Calculated results with some random noise added

A selenium vacancy beside a Cl_Se substitution in zinc-blende ZnSe was studied in approximate HSE06 (remark: the host may rearrange around Cl_Se–v_Se(+1)), where its distance of the +3/+1 level below the conduction band equals 0.76 eV. Within approximate HSE06, a vacancy of C next to a vacancy of C in 3C-SiC (F-43m) is found to have a CBM-referenced depth of ε(+2/+1) of 0.69 eV. The P_In-P_In pair in zinc-blende InP was studied in approximate HSE06, where its transition level below conduction band (0/-2) equals 0.08 eV. Within approximate HSE06, the first-neighbour pair formed by Nb at a site normally held by Hf and an interstitial O atom in monoclinic HfO2 (remark: the host may rearrange around Nb_Hf–O_i(-3)) is found to have a -2/-3 transition level relative to the CBM (downward) of 0.9 eV. Within approximate HSE06, a nearest-neighbor pair of W replacing a Hf atom and Al replacing a Zr atom in HfZrO4 (Pc) (an ordered alloy) (remark: some electrons of Al_Zr–W_Hf(-4) may be the host's own) is found to have a depth of the -3/-4 level below the CBM of 0.97 eV. Within approximate HSE06, an interstitial H atom and the Mn-on-Ga substitution side by side in alpha-GaN (remark: at or just beyond a band edge in HSE06) is found to have a 0/-1 level below the conduction band minimum of -0.44 eV. N substituting for O next to N in place of one O atom in cubic Y2O3 was studied in approximate HSE06, where its E_C − ε(+1/-2) equals 2.74 eV. Within approximate HSE06, Mg on Ga's site next to a vacancy of P in zinc-blende GaP is found to have a CBM-referenced depth of ε(-1/-2) of 0.59 eV.